Learned estimates of DFT results for materials that may not exist:

compound, symmetry, theory, remark, predicted least direct gap [eV]
Ba₃HfGe₂O₉, F4̄3m, ML-HSE06, -, 4.6
Li₄CoAuO₅, Cmcm, ML-r2SCAN+U, -, 2.2
Ho2Cu2O5, Pna21, ML-r2SCAN+U, 4f levels left out, 2.1
CaInAlSnN₄, R3̄m, ML-r2SCAN+rVV10, -, 1.8
CaCrFeCoF₁₀, P2₁2₁2₁, ML-HSE06, -, 3.6
Sr7ZrSn4O17, P-1, ML-r2SCAN+U, -, 3.8
Pa₃In₃Pt₃Se₁₁S₁₄, C2/c, ML-HSE06, -, 1.8
Al₇SiSb₇O₂₉, P2₁/m, ML-r2SCAN+U, -, 1.6